Neural-network predictions for possibly hypothetical materials:

molybdenum in aluminum at 800 K by ML-r²SCAN => free energy of segregation to grain boundaries -0.3 eV
PbSbTe2 in P3m1 by ML-r²SCAN+rVV10 => bulk modulus 38 GPa
non-crystalline Sb45Te38S17 (at.%) by ML-r²SCAN with HSE06's shift (remark: a learned potential made the glass; this method failed a lab check) => predicted Tauc gap 0.7 eV
In0.25Ga0.75As/Al0.5Ga0.5P grown on InAs(110) by ML-HSE06 + SOC (remark: this method failed a lab check) => electron barrier from the first layer into the second 0.5 eV
NbO(AsO4) in P4/nmm by ML-r²SCAN+U and HSE06 => static dielectric constant 13
Mg8Zr10ZnAsPd5 in Cm, (021) surface by ML-r²SCAN => work function 3.6 eV
BaPd2In2 in P21/m by ML-r²SCAN+rVV10 => bulk modulus 68 GPa
Mn2InTiTe5 in Cmcm by ML-HSE06 => predicted band gap 0.0 eV